ML estimates for known or invented materials (not simulated directly).

[ML-r²SCAN] Li2CdSiO4 (I-42m): ε_s = 7.6
[ML-r2SCAN and HSE06] cubic Ba2O6RuSc (Fm-3m): ε_s = 28.4
[ML-r2SCAN+U, with HSE06's ε∞] LuCr(BO3)2 (R-3): ε_s = 10.1
[ML-r²SCAN] monoclinic CaO6V2 (C2/m): ε_s = 10.3
[ML-r²SCAN] Sn(AsO4)F (C2/c): ε_s = 7.4
[ML-r2SCAN+U and HSE06] rhombohedral Ir3Mn4O9STi3 (R-3): ε_s = 26.7
[ML-r2SCAN+rVV10 and PBEsol+U] trigonal In6Ni2Rb4S13 (P-3m1): ε_s = 12.8
[ML-r²SCAN] trigonal ordered Sr0.5Ca0.5ZnOTe (P3m1): ε_s = 11.4
[ML-r2SCAN+D4] orthorhombic Be4NiO5 (Cmc2_1): ε_s = 8.0
[ML-B3LYP] cubic ordered HgS0.25Se0.75 (P-43m): ε_s = 22.8
[ML-PBEsol+U] CsTaWO6 (Imma): ε_s = 59.2
[ML-r²SCAN] monoclinic C3HoNd3O14Zr (P2_1/c): ε_s = 14.0
[ML-r2SCAN0] triclinic Ag3Co2Nb2O11Sc (P-1): ε_s = 25.1
[ML-r²SCAN] trigonal Mg16NbNd8O48Sb7 (P3): ε_s = 15.8
[ML-HSEsol] Tc2CoAlSi2 (C2): ε_s = 40.9
[ML-r²SCAN] monoclinic Bi3Br4InK8O8 (C2/c): ε_s = 8.5